{"compound": "amorphous B88Ba12 oxide", "method": "ML-r2SCAN+rVV10", "remark": "a learned potential made the glass", "formation energy [eV/atom]": -2.7}
{"compound": "amorphous Ga58Si34Zn8 oxide", "method": "ML-r2SCAN+rVV10", "remark": "a learned potential made the glass", "formation energy [eV/atom]": -2.3}